ML estimates.

When Hf4Pt3Ta (I4/mmm) is calculated with ML-r²SCAN, the incompressibility is 184 GPa.

We ran ML-HSE on a Br8Ga2Mg(001) slab (P4_2/n) (from the bulk band edges) and found that its ionisation energy is 7.9 eV.